Approximate values from a learned model for materials that may not exist (not simulated directly)

Formula & Symmetry & Functional & Result \\
\hline
BiTiO3 & Fd-3m, #227 & ML-r2SCAN+U & plasma frequency ω_p 2.61 eV \\
Mn2As & P-62m, #189 & ML-r2SCAN & plasma frequency ω_p 2.62 eV \\
La4Sc5TiSe7S4 & P-62m, #189 & ML-r2SCAN & plasma frequency ω_p 1.71 eV \\
Ni6Zn5Si & Immm, #71 & ML-r2SCAN & plasma frequency ω_p 5.64 eV \\
MgZr2Ti & P4/mmm, #123 & ML-r2SCAN & plasma frequency ω_p 3.06 eV \\
WB6C6N6 & R-3, #148 & ML-r2SCAN & plasma frequency ω_p 2.40 eV \\
CrNbO & P4/nmm, #129 & ML-r2SCAN & plasma frequency ω_p 3.71 eV \\
Ti2VB6 & P6/mmm & ML-r2SCAN & plasma frequency ω_p 4.60 eV \\
SrPtGaGe2 & I-4m2, #119 & ML-r2SCAN & plasma frequency ω_p 4.34 eV \\
Th3Ga4Co16B & Pccm & ML-r2SCAN, from the Fermi surface & mean plasma frequency 2.15 eV \\
BaCu2InSe4 & P312 & ML-r2SCAN+rVV10 & plasma frequency ω_p 1.83 eV \\
YZrScZnIr4 & R-3, #148 & ML-r2SCAN & plasma frequency ω_p 3.04 eV \\